Task: estimate the ML-r2SCAN result for In₂ScRb₃O₆ (R3̄m).
Answer: Young's modulus 133 GPa

Q: What does ML-r2SCAN+rVV10 with HSE06 band edges give for tetragonal tellurium dioxide (100) covered by cubic lithium bromide (100)?
A: The CBM of the film relative to the substrate is 2.45 eV.